Estimates from a network trained on simulations for possibly hypothetical materials (not calculations)

We ran ML-r²SCAN on a (101)-oriented Mg2Hg(BO3)2 surface [Pnnm] and found that its IP is 6.28 eV.
We ran ML-r²SCAN on the (100) surface of VBiO4 [I-4] and found that its IP is 7.85 eV.
When a (100)-oriented LaSnSe3 surface [P21/c] is calculated with ML-r2SCAN+rVV10, the IP is 5.23 eV.
When a (11-20)-oriented ordered W0.5Mo0.5Se1.5S0.5 surface [P-6m2] is calculated with ML-r2SCAN+rVV10, the IP is 5.05 eV.
When a (10-10)-oriented Ba24Pt3Ti20SnO72 surface [P3m1] is calculated with ML-r²SCAN, the IP is 4.31 eV.
When a (101)-oriented Cu2C6N5H4Br surface [Cc] is calculated with ML-r²SCAN, the IP is 5.02 eV.
We ran ML-r²SCAN on a (100)-oriented Li4Mg2GeSe2 surface [I-4m2] and found that its IP is 3.62 eV.
When a (001)-oriented BaInH5 surface [Pmn21] is calculated with ML-r²SCAN, the IP is 5.46 eV.
We ran ML-r²SCAN on a (112)-oriented scandium niobate surface [Cmcm] and found that its IP is 7.25 eV.
We ran ML-r²SCAN on a (100)-oriented ordered Cs0.25K0.5Li0.25Ge0.5Si0.5 surface [Cmcm] and found that its IP is 2.30 eV.
We ran ML-r²SCAN on the (001) surface of In2SeS [C2/c] and found that its IP is 5.35 eV.
When a (110)-oriented RbMoTcO7 surface [Cmc21] is calculated with ML-r2SCAN+U+rVV10, the IP is 7.15 eV.
We ran ML-r²SCAN on a (211)-oriented strontium molybdate surface [I41/a] and found that its IP is 7.23 eV.
When a (101)-oriented zinc rhodium oxide surface [Pnma] is calculated with ML-r2SCAN+U, the IP is 4.84 eV.
We ran ML-r2SCAN+rVV10 on a (001)-oriented AgAu2TaSe4 surface [P-42m] and found that its IP is 4.33 eV.
When the (10-1) surface of ZnHfN2 [P21] is calculated with ML-r2SCAN+rVV10, the IP is 4.57 eV.
We ran ML-r²SCAN on the (010) surface of MgB2C2 [Pnnm] and found that its IP is 2.30 eV.
We ran ML-r2SCAN+rVV10 on a (10-11)-oriented barium diselenide surface [P63/mmc] and found that its IP is 4.38 eV.
We ran ML-r2SCAN+U on a (110)-oriented NiMo2O4 surface [P4122] and found that its IP is 4.56 eV.
We ran ML-r²SCAN on the (13-1) surface of InCrSe2 [Cm] and found that its IP is 4.85 eV.
We ran ML-r²SCAN on a (010)-oriented HfSn3O8 surface [Cmmm] and found that its IP is 7.67 eV.
We ran ML-r2SCAN+rVV10 on a (0001)-oriented mercury sulfide surface [P63/mmc] and found that its IP is 5.69 eV.
We ran ML-r²SCAN on the (11-20) surface of YCuSeS [P3m1] and found that its IP is 4.72 eV.
When a (102)-oriented ScBiS3 surface [Pnma] is calculated with ML-r2SCAN+rVV10, the IP is 5.76 eV.
When a (20-1)-oriented Ba8La15IrO32 surface [C2/m] is calculated with ML-r²SCAN, the IP is 2.75 eV.
When a (100)-oriented gadolinium borate surface [P21/c] is calculated with ML-r²SCAN, the IP is 6.26 eV.
We ran ML-r2SCAN+rVV10 on a (201)-oriented CaZnO2 surface [Pna21] and found that its IP is 4.39 eV.
We ran ML-r²SCAN on the (001) surface of AsH [P21/c] and found that its IP is 5.41 eV.
When the (0001) surface of CsB4CN3 [P-6m2] is calculated with ML-r²SCAN, the IP is 1.21 eV.
When the (010) surface of MgAl3GeP5 [C2221] is calculated with ML-r2SCAN+rVV10, the IP is 5.75 eV.
When a (100)-oriented praseodymium orthotantalate surface [I41/amd] is calculated with ML-r2SCAN+rVV10 (remark: 4f levels left out), the IP is 7.29 eV.
We ran ML-r²SCAN on a (010)-oriented KCuZrSe3 surface [Cmcm] and found that its IP is 2.16 eV.